ordered AgIn<sub>0.5</sub>Al<sub>0.5</sub>Te<sub>2</sub> in #82, Al<sub>Ag</sub> center by ML-r²SCAN+rVV10 with HSE06 band edges (remark: further charges may be stable) -> donor level (1+/0) above E<sub>v</sub> 1.12 eV
ordered Hg<sub>0.5</sub>Cd<sub>0.5</sub>O in #166, F<sub>O</sub> center by ML-HSE06 hybrid DFT (remark: further charges may be stable) -> donor level (1+/0) above E<sub>v</sub> 1.76 eV
LaVSe<sub>4</sub> in #141, antisite vanadium on the La sublattice by ML-r²SCAN with HSE06 band edges (remark: further charges may be stable) -> donor level (1+/0) above E<sub>v</sub> 0.41 eV
ScMgSbTe in #186, Sb<sub>i</sub> center by ML-HSE06 hybrid DFT (remark: further charges may be stable) -> donor level (1+/0) above E<sub>v</sub> 0.43 eV
ZrO<sub>2</sub> in #14, Cr<sub>Zr</sub> center by ML-r2SCAN meta-GGA (remark: further charges may be stable) -> donor level (1+/0) above E<sub>v</sub> 1.20 eV
Ca4MnTe5 in I-4, I on Te's site by ML-HSE06 hybrid DFT (remark: further charges may be stable) -> donor level (1+/0) above E<sub>v</sub> 2.78 eV
LaSeF in #194, Ta<sub>La</sub> center by ML-r²SCAN with HSE06 band edges (remark: further charges may be stable) -> donor level (1+/0) above E<sub>v</sub> 1.92 eV
Bi2MgO6 in P42/mnm, interstitial H by ML-DD-RSH-CAM (remark: further charges may be stable) -> donor level (1+/0) above E<sub>v</sub> 1.74 eV
LiIn2SbS2 in I-4m2, F on S's site by ML-r²SCAN+rVV10 with HSE06 band edges (remark: further charges may be stable) -> donor level (1+/0) above E<sub>v</sub> 0.70 eV
NaYS2 in Pna21, interstitial S by ML-r²SCAN+rVV10 with HSE06 band edges (remark: further charges may be stable) -> donor level (1+/0) above E<sub>v</sub> 0.55 eV
ZnGeO<sub>3</sub> in #148, Sb<sub>Ge</sub> center by ML-HSE06 hybrid DFT (remark: further charges may be stable) -> donor level (1+/0) above E<sub>v</sub> 4.40 eV
Sr<sub>2</sub>Si in #62, Au<sub>Sr</sub> center by ML-r²SCAN with HSE06 band edges (remark: further charges may be stable) -> donor level (1+/0) above E<sub>v</sub> 0.17 eV
La<sub>3</sub>Mo<sub>4</sub>O<sub>16</sub>F in #2, V<sub>F</sub> center by ML-HSE06 hybrid DFT (remark: further charges may be stable) -> donor level (1+/0) above E<sub>v</sub> 4.27 eV
Li<sub>3</sub>Mg<sub>2</sub>ZnAs<sub>3</sub> in #119, V<sub>Zn</sub> center by ML-HSE06 hybrid DFT (remark: further charges may be stable) -> donor level (1+/0) above E<sub>v</sub> 0.07 eV
ZnO in P63mc, Mg on Zn's site by ML-HSE06 hybrid DFT (remark: further charges may be stable) -> donor level (1+/0) above E<sub>v</sub> 0.01 eV
ordered SrS<sub>0.875</sub>Se<sub>0.125</sub> in #216, Li<sub>Sr</sub> center by ML-r²SCAN+rVV10 with HSE06 band edges (remark: further charges may be stable) -> donor level (1+/0) above E<sub>v</sub> 0.57 eV
TiSi5O12 in C2, N on Si's site by ML-HSE06 hybrid DFT (remark: further charges may be stable) -> donor level (1+/0) above E<sub>v</sub> 2.11 eV
InSe in #194, Sb<sub>Se</sub> center by ML-r²SCAN+rVV10 with HSE06 band edges (remark: further charges may be stable) -> donor level (1+/0) above E<sub>v</sub> 0.01 eV
C<sub>9</sub>H<sub>10</sub>F<sub>6</sub>O<sub>5</sub> in #4, F<sub>i</sub> center by ML-r²SCAN with HSE06 band edges (remark: further charges may be stable) -> donor level (1+/0) above E<sub>v</sub> 1.13 eV
RbBSe3 in P21/c, F on Se's site by ML-r²SCAN+rVV10 with HSE06 band edges (remark: further charges may be stable) -> donor level (1+/0) above E<sub>v</sub> 0.82 eV
SrY<sub>2</sub>S<sub>4</sub> in #63, La<sub>Sr</sub> center by ML-HSE06 hybrid DFT (remark: further charges may be stable) -> donor level (1+/0) above E<sub>v</sub> 2.27 eV
C<sub>15</sub>H<sub>12</sub>N<sub>4</sub> in #1, V<sub>H</sub> center by ML-r²SCAN with HSE06 band edges (remark: further charges may be stable) -> donor level (1+/0) above E<sub>v</sub> 0.68 eV
CuZn2GaS4 in I-42m, Fe on Zn's site by ML-r²SCAN with HSE06 band edges (remark: further charges may be stable) -> donor level (1+/0) above E<sub>v</sub> 0.56 eV
CsBiO<sub>2</sub> in #166, N<sub>O</sub> center by ML-HSE06 hybrid DFT (remark: further charges may be stable) -> donor level (1+/0) above E<sub>v</sub> 0.77 eV
Ba<sub>2</sub>GaGeP in #11, V<sub>P</sub> center by ML-DD-RSH-CAM (remark: further charges may be stable) -> donor level (1+/0) above E<sub>v</sub> 0.30 eV
C<sub>16</sub>H<sub>16</sub>NOP in #4, P<sub>i</sub> center by ML-r²SCAN with HSE06 band edges (remark: further charges may be stable) -> donor level (1+/0) above E<sub>v</sub> 1.64 eV
ordered CdSn<sub>0.5</sub>Si<sub>0.5</sub>As<sub>2</sub> in #82, Si<sub>Cd</sub> center by ML-HSE06 hybrid DFT (remark: further charges may be stable) -> donor level (1+/0) above E<sub>v</sub> 0.86 eV
NaTcO<sub>4</sub> in #88, Cl<sub>O</sub> center by ML-r²SCAN with HSE06 band edges (remark: further charges may be stable) -> donor level (1+/0) above E<sub>v</sub> 2.67 eV
Cs<sub>2</sub>Sn<sub>2</sub>Se<sub>3</sub> in #198, I<sub>Se</sub> center by ML-HSE06 hybrid DFT (remark: further charges may be stable) -> donor level (1+/0) above E<sub>v</sub> 1.46 eV
SiH<sub>2</sub>S in #38, V<sub>H</sub> center by ML-HSE06 hybrid DFT (remark: further charges may be stable) -> donor level (1+/0) above E<sub>v</sub> 1.47 eV
BiAlO<sub>3</sub> in #161, Ti<sub>Al</sub> center by ML-r²SCAN with HSE06 band edges (remark: further charges may be stable) -> donor level (1+/0) above E<sub>v</sub> 3.49 eV
BiIrSe in #198, Br<sub>Se</sub> center by ML-r²SCAN with HSE06 band edges (remark: further charges may be stable) -> donor level (1+/0) above E<sub>v</sub> 1.16 eV